Estimated by a model fitted to DFT

ML-r2SCAN+rVV10 run on rhombohedral NaInS2 (10-14)/cubic beryllium sulfide (100) interface finished: work of separation (WoS) = 0.7 J m-2
ML-r2SCAN+rVV10 run on hexagonal hafnium (10-10)/trigonal tantalum hemicarbide (10-10) interface finished: work of separation (WoS) = 7.58 J m-2
ML-r2SCAN+rVV10 run on Im-3m Cr(111) on Fd-3m LaMg2(111) finished: work of separation (WoS) = 2.4 J m-2
ML-r2SCAN+rVV10 run on orthorhombic BaAg2 (011)/cubic YZn (100) interface finished: work of separation (WoS) = 1.56 J m-2
ML-r2SCAN+rVV10 run on hexagonal Zr5Al3C (0001)/orthorhombic Cs2Se3 (110) interface (remark: this method failed a lab check: work of separation) finished: work of separation (WoS) = 2.21 J m-2
ML-r2SCAN+rVV10 run on R-3 MgTiO3(01-12) on Pnma Ca2SiO4(010) finished: work of separation (WoS) = 1.35 J m-2
ML-r2SCAN+rVV10 run on tetragonal iron palladium (101)/cubic lead sulfide (100) interface (remark: this method failed a lab check: work of separation) finished: work of separation (WoS) = 1.53 J m-2
ML-r2SCAN+rVV10 run on R-3m Tl2O(0001) on P63mc GaN(10-10) finished: work of separation (WoS) = 0.7 J m-2
ML-r2SCAN+rVV10 run on fcc copper (111)/orthorhombic IrGe (101) interface finished: work of separation (WoS) = 3.1 J m-2
ML-r2SCAN+rVV10 run on trigonal Ti3O (0001)/cubic AuZn (100) interface finished: work of separation (WoS) = 3.79 J m-2
ML-r2SCAN+rVV10 run on fluorite-type radium fluoride (111)/cubic gallium arsenide (111)B interface finished: work of separation (WoS) = 0.98 J m-2
ML-r2SCAN+rVV10 run on face-centered cubic rhodium (110)/tetragonal CuAu (101) interface finished: work of separation (WoS) = 3.33 J m-2
ML-r2SCAN+rVV10 run on tetragonal trinickel phosphide (110)/cubic tin telluride (100) interface (remark: this method failed a lab check: work of separation) finished: work of separation (WoS) = 1.41 J m-2
ML-r2SCAN+rVV10 run on hexagonal niobium diboride (0001)/tetragonal pentamolybdenum trisilicide (101) interface finished: work of separation (WoS) = 4.88 J m-2
ML-r2SCAN+rVV10 run on rhombohedral Ti8C5 (01-12)/tetragonal tungsten monoboride (001) interface finished: work of separation (WoS) = 4.64 J m-2
ML-r2SCAN+rVV10 run on Pm-3m LuMg(100) on P42/nmc ZrO2(001) (remark: this method failed a lab check: work of separation) finished: work of separation (WoS) = 3.07 J m-2
ML-r2SCAN+rVV10 run on cubic rubidium bromide (100)/tetragonal bismuth oxychloride (001) interface finished: work of separation (WoS) = 0.17 J m-2
ML-r2SCAN+rVV10 run on orthorhombic copper germanium telluride (101)/CsCl-type TiRe (111) interface finished: work of separation (WoS) = 3.49 J m-2
ML-r2SCAN+rVV10 run on face-centered cubic lead (111)/cubic indium phosphide (100) interface (remark: this method failed a lab check: work of separation) finished: work of separation (WoS) = 1.21 J m-2
ML-r2SCAN+rVV10 run on orthorhombic vanadium monoboride (111)/γ-KNO3 (11-20) interface (remark: this method failed a lab check: work of separation) finished: work of separation (WoS) = 1.23 J m-2
ML-r2SCAN+rVV10 run on Pnnm CrB4(101) on Pnma CaTiO3(010) (remark: this method failed a lab check: work of separation) finished: work of separation (WoS) = 1.69 J m-2
ML-r2SCAN+rVV10 run on hexagonal LaCu2 (10-11)/tetragonal pentamolybdenum trisilicide (101) interface finished: work of separation (WoS) = 2.84 J m-2
ML-r2SCAN+rVV10 run on Pm-3n Nb3Au(110) on Pnma GeSe(001) (remark: this method failed a lab check: work of separation) finished: work of separation (WoS) = 3.09 J m-2
ML-r2SCAN+rVV10 run on tetragonal Nb3Si2 (110)/orthorhombic silver metagermanate (001) interface (remark: this method failed a lab check: work of separation) finished: work of separation (WoS) = 3.29 J m-2